Estimates for ideal, clean interfaces

compound; theory; work of separation [J/m²]
R-3 YI3(0001)/Cmc2_1 Ag2GeS3(010) interface; ML-r2SCAN+rVV10; 0.23